Estimated by a model fitted to DFT

{"formula": "monoclinic zirconia", "sg": "P2_1/c, monoclinic", "case": "scandium atom occupying a zirconium lattice site complexed with a copper atom occupying a zirconium lattice site", "xc": "ML-predicted HSE", "complex binding energy ((Cu_{Zr}-Sc_{Zr})^{3-} from Cu_{Zr}^{2-} + Sc_{Zr}^{-}, > 0 is attractive) [eV]": -0.14}
{"formula": "InGaZnO4", "sg": "P2/m", "case": "W on In's site next to interstitial Li, an ordered alloy", "xc": "ML-predicted HSE", "complex binding energy ((W_{In}-Li_{i})^{4+} from W_{In}^{3+} + Li_{i}^{+}, > 0 is attractive) [eV]": -0.85}
{"formula": "zircon-type hafnium silicate", "case": "cadmium atom occupying a silicon lattice site complexed with a boron atom occupying a silicon lattice site", "xc": "ML-estimated HSE", "complex binding energy (neutral pair from neutral constituents, > 0 is attractive) [eV]": 1.18}
{"formula": "anatase titanium dioxide", "case": "titanium vacancy complexed with an indium atom occupying a titanium lattice site", "xc": "estimated HSE", "complex binding energy (Fermi level at the host's own trapped hole's level, > 0 is attractive) [eV]": 0.83}
{"formula": "sinoite (disilicon dinitride oxide)", "case": "lutetium atom occupying a silicon lattice site complexed with a lutetium atom occupying a silicon lattice site", "xc": "ML-HSE", "complex binding energy (neutral pair from neutral constituents, > 0 is attractive) [eV]": 0.68}
{"formula": "hexagonal lanthanum oxide", "sg": "P-3m1, trigonal", "case": "interstitial nickel complexed with an oxygen vacancy", "xc": "estimated HSE", "complex binding energy (neutral pair from neutral constituents, > 0 is attractive) [eV]": 0.62}
{"formula": "wurtzite GaN", "sg": "P63mc", "case": "Cu on Ga's site next to Fe on Ga's site", "xc": "ML-predicted HSE", "complex binding energy ((Cu_{Ga}-Fe_{Ga})^{2-} from Cu_{Ga}^{2-} + Fe_{Ga}^{0}, > 0 is attractive) [eV]": 0.08}
{"formula": "wurtzite AlN", "sg": "P63mc", "case": "K on Al's site next to interstitial Be", "xc": "ML-HSE", "complex binding energy ((K_{Al}-Be_{i})^{2-} from K_{Al}^{2-} + Be_{i}^{0}, > 0 is attractive) [eV]": 0.63}
{"formula": "monoclinic ordered Hf0.5Zr0.5O2", "sg": "Pc, monoclinic", "case": "silicon atom occupying a hafnium lattice site complexed with a barium atom occupying a hafnium lattice site, atomically ordered alloy", "xc": "ML-HSE", "complex binding energy ((Ba_{Hf}-Si_{Hf})^{0} from Ba_{Hf}^{0} + Si_{Hf}^{0}, > 0 is attractive) [eV]": 1.78}
{"formula": "β-silicon nitride", "sg": "P6_3/m, hexagonal", "case": "interstitial lithium complexed with a magnesium atom occupying a silicon lattice site", "xc": "ML-predicted HSE", "complex binding energy (neutral pair from neutral constituents, > 0 is attractive) [eV]": 5.63}
{"formula": "4H-silicon carbide", "case": "interstitial iron complexed with interstitial carbon", "xc": "ML-estimated HSE", "complex binding energy (neutral pair from neutral constituents, > 0 is attractive) [eV]": 2.1}
{"formula": "2H-MoS2", "sg": "P63/mmc", "case": "In on Mo's site next to a vacancy of S", "xc": "ML-predicted HSE", "complex binding energy ((In_{Mo}-V_{S})^{0} from In_{Mo}^{-} + V_{S}^{0} + h⁺, > 0 is attractive) [eV]": 0.65}
{"formula": "silicon (Si)", "case": "interstitial cobalt complexed with a substitutional scandium dopant", "xc": "ML-estimated HSE", "complex binding energy ((Sc_{Si}-Co_{i})^{+} from Sc_{Si}^{0} + Co_{i}^{+}, > 0 is attractive) [eV]": 0.66}
{"formula": "monoclinic hafnium oxide", "sg": "P2_1/c, monoclinic", "case": "hafnium vacancy complexed with a manganese atom occupying a hafnium lattice site", "xc": "ML-HSE", "complex binding energy ((Mn_{Hf}-V_{Hf})^{0} from Mn_{Hf}^{0} + V_{Hf}^{0}, > 0 is attractive) [eV]": 0.64}
{"formula": "rutile tin dioxide", "sg": "P4_2/mnm, tetragonal", "case": "interstitial hydrogen complexed with a lanthanum atom occupying a tin lattice site", "xc": "ML-HSE", "complex binding energy (EF at the VBM, > 0 is attractive) [eV]": 0.23}
{"formula": "gallium antimonide (GaSb)", "case": "interstitial copper complexed with a phosphorus atom occupying an antimony lattice site", "xc": "surrogate HSE", "complex binding energy ((P_{Sb}-Cu_{i})^{+} from P_{Sb}^{0} + Cu_{i}^{+}, > 0 is attractive) [eV]": 0.09}